Sc4InGaN [Cmcm] / ML-r2SCAN / ħω_p,min 1.4 eV